Estimated by a model fitted to DFT

Q: What does estimated HSE06 give for a cobalt atom at an interstitial site paired with a chromium interstitial in Hf0.5Zr0.5O2 in hafnia's polar orthorhombic form, with Hf and Zr in alternate (001) planes (remark: shallow levels aren't counted)?
A: The transition level for 0/-1 relative to the VBM is 4.75 eV.

Task: estimate the surrogate r2SCAN result for Co migration by the vacancy mechanism in SiC (P63mc) (4H, on C's site, paired with a vacancy of C, charge -1).
Answer: migration barrier 3.92 eV

Task: estimate the ML-HSE06 result for substitutional Na on the Al site immediately neighbouring substitutional Re on the Al site in α-Al2O3 (remark: shallow levels aren't counted).
Answer: +1/0 level relative to the VBM 1.85 eV

Q: What does ML-predicted r2SCAN give for interstitial Mo in the +2 charge state in bixbyite Sc2O3?
A: The long-range migration barrier is 2.01 eV.

Task: estimate the ML-estimated HSE06 result for C replacing a Zn atom paired with substitutional F on the Se sublattice in sphalerite ZnSe.
Answer: binding energy (positive if they attract) (C_Zn(-2) + F_Se(+1) → C_Zn–F_Se(-1)) 2.13 eV

Q: What does surrogate HSE06 give for the 1NN complex of the Ga_Mg substitutional defect with an extra Cu atom between lattice sites in periclase (MgO)?
A: The equilibrium binding energy at mid-gap is -0.24 eV.

Task: estimate the estimated HSE06 result for migration of interstitial Pd in Y3Al5O12 (Ia-3d) (garnet, charge +2).
Answer: migration barrier 1 eV

Q: What does ML-estimated HSE06 give for the first-neighbour pair formed by the In_Al substitutional defect and a single Mn atom replacing Al in wurtzite AlN (remark: shallow levels aren't counted)?
A: The transition level above valence band (+2/+1) is 0.66 eV.

Task: estimate the ML-HSE06 result for the B-on-Ge substitution paired with N at an interstitial site at nearest-neighbour distance in germanium (remark: shallow levels aren't counted).
Answer: transition level below conduction band (0/-1) 0.06 eV

Task: estimate the ML-estimated HSE06 result for interstitial O adjacent to Ba substituting for Hf in monoclinic HfO2 (P21/c).
Answer: defect-pair binding energy for Ba_Hf(0) + O_i(0) → Ba_Hf–O_i(0) 1.6 eV

Task: estimate the ML-predicted DFT-HSE06 result for interstitial Ni next to interstitial vanadium (V, which isn't a vacancy) in diamond cubic Si (Fd-3m) (remark: shallow levels aren't counted).
Answer: (0/+1) thermodynamic transition level above the valence band edge 0.89 eV

Q: What does ML-estimated HSE06 give for a single Cu interstitial directly beside a single As atom replacing N in wurtzite GaN (P63mc)?
A: The complex binding energy, As_N(0) + Cu_i(+2) → As_N–Cu_i(+2) is 0.38 eV.

Task: estimate the ML-predicted HSE06 result for Ta at a Ga site beside Ga on the As site in zinc-blende GaAs (remark: shallow levels aren't counted).
Answer: thermodynamic 0/-1 level above the valence band 1.21 eV

Q: What does ML-HSE06 give for the first-neighbour pair formed by a single Sc atom replacing Be and a vacancy left by a missing Be atom in wurtzite BeO?
A: The equilibrium binding energy at the conduction band's bottom is -0.27 eV.

Task: estimate the ML-estimated HSE06 result for In on Ga's site next to Zn on Ga's site in monoclinic Ga2O3.
Answer: binding energy (attraction positive) for In_Ga(0) + Zn_Ga(+1) → In_Ga–Zn_Ga(+1) 0.01 eV

Task: estimate the ML-estimated r2SCAN result for interstitial Ge atoms [+2] in rutile SnO2.
Answer: migration enthalpy 0.97 eV

Task: estimate the ML-estimated HSE06 result for C occupying one Zr site paired with the Ca_Zr substitutional defect at nearest-neighbour distance in monoclinic ZrO2 (remark: shallow levels aren't counted).
Answer: thermodynamic 0/-2 level above the valence band 1.62 eV

Task: estimate the estimated r2SCAN result for C_Cu with a neighbouring V_Cu in Cu (Fm-3m) (fcc).
Answer: energy barrier for diffusion (excluding formation) 1.12 eV

Q: What does ML-HSE06 give for a Ca atom occupying a Ga site next to a Li_i interstitial in zinc-blende GaP (F-43m)?
A: The binding energy (positive if they attract) (Fermi level at mid-gap) is 0.53 eV.

Task: estimate the surrogate HSE06 result for Ta substituting for Mo directly beside a single Sr atom replacing Mo in 2H-MoS2 (remark: shallow levels aren't counted).
Answer: energy of the -2/-3 transition above the valence band top 1.24 eV

Q: What does ML-HSE06 give for a nearest-neighbor pair of interstitial O and Se substituting for O in α-quartz SiO2?
A: The binding energy (positive if they attract) (Fermi level at mid-gap) is 2.48 eV.

Q: What does estimated HSE06 give for the Be_B-Sn_B complex in bulk hexagonal BN?
A: The pair binding energy at total charge 0 is 1.16 eV.

Task: estimate the surrogate HSE06 result for interstitial Fe and F on the O sublattice side by side in anatase (TiO2) (remark: shallow levels aren't counted).
Answer: (+3/+2) level measured from the valence band maximum 2.22 eV

Q: What does ML-predicted HSE06 give for Br substituting for Sb paired with C substituting for Ga in zinc-blende GaSb (remark: shallow levels aren't counted)?
A: The energy of the 0/-1 transition above the valence band top is 0.69 eV.